Surrogate-model predictions

Task: estimate the ML-estimated r2SCAN+rVV10 result for TbVO4(100) (I41/amd) with a W2C(101) (Pbcn) overlayer (remark: this method failed a lab check: work of separation).
Answer: interfacial work of separation 2.15 J/m2

Q: What does ML-estimated r2SCAN+rVV10 give for Fd-3m ZrW2(110) on Cmcm Pd3S(001)?
A: The interfacial work of separation is 4.97 J/m2.

Q: What does ML-estimated r2SCAN+rVV10 give for ZrGe(110) (Pnma) with a Ta(100) (Im-3m) overlayer?
A: The interfacial work of separation is 3.47 J/m2.

Task: estimate the ML-estimated r2SCAN+rVV10 result for Fd-3m TiW(111) [bcc (111)] on Pnma CoB(210).
Answer: interfacial work of separation 4.49 J/m2

Task: estimate the ML-estimated r2SCAN+rVV10 result for Ba2SnO4(001) (I4/mmm) with a MoN(10-10) (P63mc) overlayer (remark: this method failed a lab check: work of separation).
Answer: interfacial work of separation 0.83 J/m2

Q: What does ML-estimated r2SCAN+rVV10 give for Ge4As2Te7(0001) (R-3m) with a CoPt(100) (P4/mmm) overlayer (remark: this method failed a lab check: work of separation)?
A: The interfacial work of separation is 1.81 J/m2.

Task: estimate the ML-estimated r2SCAN+rVV10 result for CuAl2(110) (I4/mcm) with an YbPd(110) (Pm-3m) overlayer.
Answer: interfacial work of separation 2.46 J/m2

Q: What does ML-estimated r2SCAN+rVV10 give for I41md NbP(001) on Pnma PtSi(011)?
A: The interfacial work of separation is 3.57 J/m2.

Task: estimate the ML-estimated r2SCAN+rVV10 result for SnF4(001) (I4/mmm) with a TbN(100) (Fm-3m) overlayer.
Answer: interfacial work of separation 1.3 J/m2

Task: estimate the ML-estimated r2SCAN+rVV10 result for Au(110) (Fm-3m) with a MoC(10-11) (P-6m2) overlayer.
Answer: interfacial work of separation 2.76 J/m2

Q: What does ML-estimated r2SCAN+rVV10 give for Fm-3m Ca(111) on I4/mcm Zr2Si(101)?
A: The interfacial work of separation is 1.8 J/m2.

Task: estimate the ML-estimated r2SCAN+rVV10 result for Pm-3m PdCu3(100) on P63/mmc Mg(10-11).
Answer: interfacial work of separation 2.82 J/m2

Q: What does ML-estimated r2SCAN+rVV10 give for BaBr2(001) (Pnma) with a CoSi2(111) (Fm-3m) overlayer (remark: this method failed a lab check: work of separation)?
A: The interfacial work of separation is 0.47 J/m2.

Task: estimate the ML-estimated r2SCAN+rVV10 result for the zircon-type HfSiO4(100)/Ti(0001) interface (remark: this method failed a lab check: a work of adhesion's change between two substrates).
Answer: interfacial work of separation 1.95 J/m2

Q: What does ML-estimated r2SCAN+rVV10 give for TaRu(101) (P4/mmm) with a FeB(001) (Pnma) overlayer?
A: The interfacial work of separation is 4.23 J/m2.

Q: What does ML-estimated r2SCAN+rVV10 give for I4/mcm Cr5B3(001) on Cmcm HfGe2(001)?
A: The interfacial work of separation is 4.25 J/m2.